These calculated values have been blurred a little, so none is exact

Within approximate HSE06, Si on Hf's site next to Ti on Hf's site in HfO2 (Pca21) is found to have a transition level above valence band (-2/-3) of 5.36 eV.
Within approximate HSE06, N on C's site next to interstitial N in 4H-SiC (P63mc) is found to have a transition level above valence band (+1/0) of 1 eV.
Within approximate HSE06, Al on Zr's site next to N on O's site in monoclinic ZrO2 (P21/c) (remark: Al_Zr–N_O(+4) has rearranged away from the named sites) is found to have a transition level above valence band (+4/+3) of 1.03 eV.